These calculated values have been blurred a little, so none is exact

We ran approximate HSE06 on substitutional B on the C sublattice next to a C vacancy in diamond and found that its charge-neutral pair binding energy is 3.04 eV.
We ran approximate HSE06 on beryllium on the aluminum site paired with a zinc atom occupying an aluminum site in wurtzite AlN and found that its transition level for -1/-2 relative to the VBM is 1.64 eV.
We ran approximate HSE06 on the 1NN complex of N on the Se sublattice with Mo occupying one W site in bulk 2H-WSe2 and found that its 0/-1 thermodynamic level (from VBM) is 0.19 eV.
When Ar atom at an interstitial site in the 0 charge state in zinc-blende ZnS is calculated with approximate HSE06 (remark: The lowest form's or the saddle's largest moves, in the smaller cell and then in HSE06, add up to over 0.8 Å, so HSE06's value is less sure), the migration energy (in all three dimensions) is 0.02 eV.
We ran approximate HSE06 on a complex of a C_N substitution and a V_B vacancy in cubic BN (remark: C_N–v_B can rearrange into a lower defect) and found that its depth of the 0/-1 level below the CBM is 4.06 eV.
We ran approximate HSE06 on the 1NN complex of Ti at a site normally held by Hf with a single Sr atom replacing Hf in HfZrO4 (Pc) (an ordered alloy) (remark: the host may rearrange around Sr_Hf–Ti_Hf(0)) and found that its 0/-2 level, VBM-referenced is 0.91 eV.
We ran approximate HSE06 on a vacant C site beside a vacancy on the C site in 4H-SiC and found that its (0/-1) level measured from the valence band maximum is 2.29 eV.
When Mg on Al's site next to a vacancy of Al in θ-Al2O3 (C2/m) is calculated with approximate HSE06 (remark: Mg_Al–v_Al(-3) may not be converged; Mg_Al–v_Al(-4) may not be converged; Mg_Al–v_Al can rearrange into a lower defect), the -3/-4 ionization level above the VBM is 2.8 eV.